Surrogate-model predictions

formula & theory & remark & interfacial work of separation [J/m²] \\
\hline
trigonal HfTe$_{2}$(0001) on hexagonal Pt$_{2}$B(10-10) & surrogate r²SCAN+rVV10 & - & 0.9 \\
I4/mcm CuAl2(110) on P6/mmm YCu5(11-21) & surrogate r²SCAN+rVV10 & - & 2.8 \\
cubic Li(100) on tetragonal NiSi$_{3}$P$_{4}$(100) & surrogate r²SCAN+rVV10 & this method failed a lab check: work of separation & 2.3 \\
cubic TaC(100) on rhombohedral CuFeO$_{2}$(01-12) & surrogate r²SCAN+rVV10 & this method failed a lab check: work of separation & 2.1 \\